Machine-learning estimates, not calculations

hexagonal YB2(10-10) grown on hexagonal SrAgP(0001)
functional: ML-predicted r²SCAN+rVV10
remark: this method failed a lab check: work of separation
work of separation: 2.35 J/m²

tetragonal Ta5Si3(110) grown on tetragonal TiAl(101)
functional: ML-predicted r²SCAN+rVV10
work of separation: 3.86 J/m²

cubic RuAl(100) grown on tetragonal MgSiAs2(101)
functional: ML-predicted r²SCAN+rVV10
remark: this method failed a lab check: work of separation
work of separation: 4.17 J/m²

α-Pt2Si(100) grown on cubic SrTl(111)
functional: ML-predicted r²SCAN+rVV10
work of separation: 2.26 J/m²